Machine-learning estimates, not calculations

{"compound": "hafnium digermanide (010)/rubidium tetrafluoroaluminate (001) junction", "method": "ML-predicted r2SCAN+rVV10", "remark": "this method failed a lab check: work of separation", "interfacial work of separation [J/m^2]": 0.22}